Task: estimate the ML-r2SCAN meta-GGA result for the crystalline Mo₃Ta/a-HfSiO₄ interface (remark: a learned potential made the glass).
Answer: work of separation W_sep without relaxation 1.85 J/m²

Q: What does ML-r2SCAN meta-GGA give for the Ir₃Ga/a-SiO₂ interface (remark: a learned potential made the glass)?
A: The work of separation W_sep without relaxation is 0.43 J/m².

Task: estimate the ML-r2SCAN meta-GGA result for Sc3V on amorphous Al2O3 (remark: a learned potential made the glass).
Answer: work of separation W_sep without relaxation 4.37 J/m²

Task: estimate the ML-r2SCAN meta-GGA result for the FeZr/a-HfO₂ interface, with 7 O/nm² at the interface (remark: a learned potential made the glass).
Answer: work of separation W_sep without relaxation 3.32 J/m²

Task: estimate the ML-r2SCAN meta-GGA result for CoTa on amorphous ZrO2 with 2 O/nm² between them (remark: a learned potential made the glass).
Answer: work of separation W_sep without relaxation 3.57 J/m²

Task: estimate the ML-r2SCAN meta-GGA result for the Al₃Pd/a-HfO₂ interface, with 2 O/nm² at the interface (remark: a learned potential made the glass).
Answer: work of separation W_sep without relaxation 2.69 J/m²

Task: estimate the ML-r2SCAN meta-GGA result for the W₃Ni/a-ZrO₂ interface (remark: a learned potential made the glass).
Answer: work of separation W_sep without relaxation 2.96 J/m²

Task: estimate the ML-r2SCAN meta-GGA result for the FeHf/a-HfO₂ interface (remark: a learned potential made the glass).
Answer: work of separation W_sep without relaxation 3.56 J/m²

Q: What does ML-r2SCAN meta-GGA give for crystalline Ti3AlN4 on amorphous ZrO2 with 2 O/nm² between them (remark: a learned potential made the glass)?
A: The work of separation W_sep without relaxation is 3.99 J/m².

Task: estimate the ML-r2SCAN meta-GGA result for crystalline NiW on amorphous ZrO2 (remark: a learned potential made the glass).
Answer: work of separation W_sep without relaxation 3.09 J/m²

Q: What does ML-r2SCAN meta-GGA give for Sc3Pt on amorphous HfO2 (remark: a learned potential made the glass)?
A: The work of separation W_sep without relaxation is 3.81 J/m².

Q: What does ML-r2SCAN meta-GGA give for crystalline Ni3Pt on amorphous Al2O3 (remark: a learned potential made the glass)?
A: The work of separation W_sep without relaxation is 1.29 J/m².

Q: What does ML-r2SCAN meta-GGA give for the Ba₃Pd/a-Al₂O₃ interface (remark: a learned potential made the glass)?
A: The work of separation W_sep without relaxation is 2.13 J/m².

Task: estimate the ML-r2SCAN meta-GGA result for the PdZr/a-HfO₂ interface (remark: a learned potential made the glass).
Answer: work of separation W_sep without relaxation 3.15 J/m²

Q: What does ML-r2SCAN meta-GGA give for the BeHf/a-HfSiO₄ interface (remark: a learned potential made the glass)?
A: The work of separation W_sep without relaxation is 2.93 J/m².

Task: estimate the ML-r2SCAN meta-GGA result for crystalline Y on amorphous Al2O3 with 7 O/nm² between them (remark: a learned potential made the glass).
Answer: work of separation W_sep without relaxation 3.25 J/m²

Task: estimate the ML-r2SCAN meta-GGA result for the largely disordered PtY/a-ZrO₂ interface, with 7 O/nm² at the interface (remark: a learned potential made the glass).
Answer: work of separation W_sep without relaxation 3.87 J/m²

Q: What does ML-r2SCAN meta-GGA give for the Bi₃Ni/a-ZrO₂ interface (remark: a learned potential made the glass)?
A: The work of separation W_sep without relaxation is 0.14 J/m².

Q: What does ML-r2SCAN meta-GGA give for CoV on amorphous ZrO2 (remark: a learned potential made the glass)?
A: The work of separation W_sep without relaxation is 3.02 J/m².

Q: What does ML-r2SCAN meta-GGA give for crystalline Rh3BiN4 on amorphous Al2O3 (remark: a learned potential made the glass)?
A: The work of separation W_sep without relaxation is 1.02 J/m².

Q: What does ML-r2SCAN meta-GGA give for CuZr on amorphous Al2O3 (remark: a learned potential made the glass)?
A: The work of separation W_sep without relaxation is 2.91 J/m².

Task: estimate the ML-r2SCAN meta-GGA result for the Ru₃Ga/a-ZrO₂ interface (remark: a learned potential made the glass).
Answer: work of separation W_sep without relaxation 1.59 J/m²

Q: What does ML-r2SCAN meta-GGA give for AuHf on amorphous Al2O3 with 4.5 O/nm² between them (remark: a learned potential made the glass)?
A: The work of separation W_sep without relaxation is 3.35 J/m².

Task: estimate the ML-r2SCAN meta-GGA result for LaCa on amorphous Al2O3 (remark: a learned potential made the glass).
Answer: work of separation W_sep without relaxation 2.96 J/m²